Crystal  Theory  Interface energy per unit area [J m⁻²]
ScPt$_{3}$/AlGaSb$_{2}$(001) contact  ML-r2SCAN meta-GGA  0.22
Hf$_{5}$Si$_{3}$/Cd$_{2}$SeTe(110) contact  ML-r2SCAN meta-GGA  0.46
W/Ge(111) contact  ML-r2SCAN meta-GGA  1.81
PdGa on Si(111), with segregated N  ML-r2SCAN meta-GGA  0.41
Pd$_{2}$Ge/Ge(110) contact  ML-r2SCAN meta-GGA  0.84
NiBi2 on CdZnTe2(001)  ML-r2SCAN meta-GGA  0.43
TaPd$_{2}$/InAlAs$_{2}$(110) contact  ML-r2SCAN meta-GGA  0.60
PdSn$_{3}$/AlGaSb$_{2}$(110) contact  ML-r2SCAN meta-GGA  0.45
VPd$_{3}$/6H-SiC(0001) contact  ML-r2SCAN meta-GGA  0.92
Co/GaAs(110) contact  ML-r2SCAN meta-GGA  1.92
Ir$_{2}$Si/GaN(000$\bar{1}$) contact  ML-r2SCAN meta-GGA  1.42
Zr$_{3}$Si$_{2}$/diamond(001) contact  ML-r2SCAN meta-GGA  3.67
PdGe/3C-SiC(001) contact  ML-r2SCAN meta-GGA  1.36
AuSn on Ga2AsP(110)  ML-r2SCAN meta-GGA  0.71
PtBi$_{2}$/AlGaN$_{2}$(000$\bar{1}$) contact  ML-r2SCAN meta-GGA  2.21
TiNi/CdSe(0001) contact  ML-r2SCAN meta-GGA  -0.18
VGe$_{2}$/InP(001) contact  ML-r2SCAN meta-GGA  1.02
RuAl/ZnO(10$\bar{1}$0) contact  ML-r2SCAN meta-GGA  0.21
ScRh/AlSb(110) contact  ML-r2SCAN meta-GGA  0.41
Rh2Si on AlN(10-10)  ML-r2SCAN meta-GGA  2.21
W/InAs(110) contact  ML-r2SCAN meta-GGA  1.85
Zr$_{3}$Si$_{2}$/GaN(000$\bar{1}$) contact  ML-r2SCAN meta-GGA  0.02
VRh/Ga$_{2}$AsP(110) contact  ML-r2SCAN meta-GGA  0.34
TiAl on 3C-SiC(001)  ML-r2SCAN meta-GGA  1.72